Estimates, from a fitted model

# ML-estimated mean atomic volume [Å³/atom]; ML-estimated shear modulus [GPa]; ML-estimated bulk modulus K [gigapascals]; ML-estimated temperature of fusion [kelvin]; ML-estimated enthalpy of formation ΔH_f [eV atom⁻¹]
MnH10C6S2N6Cl2 = 12.67 7.6 14.9 522 -0.13
Cs3BaFeP4O14 = 16.90 24.5 45.5 1219 -2.60
Pd3TlAg5 = 16.73 35.7 118 1240 -0.12
Ag2GeTeO6 = 12.98 30.0 93 1084 -1.10
YPd3B = 14.23 56 151 1560 -0.71
NiCoO = 10.16 54 175 1520 -0.79
CoH8O4Br2 = 11.34 11.3 23.5 522 -0.98
Ca3Fe2O5F2 = 12.31 52 118 1693 -2.88
Cs2AgCrCl6 = 27.8 10.6 26.4 882 -1.69
TiF5C5Cl3 [P21/m] = 17.30 5.2 8.5 387 -1.20
Cs7Cr8As2BrO32 = 18.99 11.1 23.4 866 -1.87
YIr3H6 [R32] = 9.09 44.0 139 1096 -0.25
Au0.05As0.95 = 22.7 24.8 45.2 740 0.03
Al2Ca3Se12Si3 = 24.9 22.1 43.6 1182 -1.22
K2Rb2GaB11O20 = 12.63 24.2 36.2 1064 -2.62
Nd2H2Mo3Ge2O17 = 12.87 34.5 85 1252 -2.30